Learned estimates of DFT results for materials that may not exist

Calculations on Ba2CoNi3Ge2Ir2 in P4mm, No. 99 with ML-r²SCAN yield a K0 of 74 GPa.